Estimated by a model fitted to DFT

At the surrogate r²SCAN+rVV10 level, ZnGa2Te4 (100) covered by Cr (100) (remark: this method failed a lab check: work of separation) shows a work of interfacial separation of 1.3 J/m^2.